Estimated by a model fitted to DFT

Task: estimate the surrogate HSE06 result for Cd on Al's site next to interstitial F in α-Al2O3 (R-3c).
Answer: binding energy (positive if they attract) (Cd_Al(-1) + F_i(-1) → Cd_Al–F_i(-2)) -0.09 eV

Q: What does ML-HSE06 give for the Nb-Si pair (Nb_{In}–Si_{In}) in cubic In2O3?
A: The binding energy (positive if they attract) (Fermi level at mid-gap) is -0.08 eV.

Q: What does ML-HSE06 give for the Mn-K pair (Mn_{Ga}–K_{i}) in CuAu-type In0.5Ga0.5As (ordered arrangement of the alloy atoms)?
A: The binding energy (positive if they attract) (Fermi level at mid-gap) is 0.44 eV.

Q: What does estimated HSE06 give for Se migration by the vacancy mechanism in HfSiO4 (I41/amd) (zircon-type, on O's site, paired with a vacancy of O, charge 0)?
A: The migration barrier is 4.31 eV.

Q: What does ML-estimated HSE06 give for the Si-Zr pair (Si_{Ga}–Zr_{Ga}) in GaAs?
A: The binding energy (positive if they attract) (Si_Ga(+1) + Zr_Ga(+1) + 2 e⁻ → Si_Ga–Zr_Ga(0)) is -0.22 eV.

Q: What does ML-predicted r2SCAN give for Pt_{i} diffusion in cuprite Cu2O (Pn-3m, No. 224) (q=+2)?
A: The migration barrier is 1.05 eV.

Q: What does surrogate HSE06 give for the Ca-S pair (Ca_{La}–S_{O}) in rhombohedral AlLaO3?
A: The binding energy (positive if they attract) (between neutral defects) is 1.17 eV.

Q: What does surrogate HSE06 give for the C-Cr pair (C_{B}–Cr_{i}) in c-BN?
A: The binding energy (positive if they attract) (C_B(+1) + Cr_i(+1) → C_B–Cr_i(+2)) is -0.22 eV.